Learned estimates of DFT results (not calculations).

With ML-r²SCAN, we obtain for InP(100) with a ZrOs2 overlayer an interface energy of 0.2 J/m².
Calculations on La–Y–Ti–O–N glass (25.6 at.% La, 7.6 at.% Y, 6.8 at.% Ti, 52.7 at.% O and 7.2 at.% N) with ML-r²SCAN (remark: a learned potential made the glass) yield a formation energy per atom (ΔEf) of -3.1 eV atom⁻¹.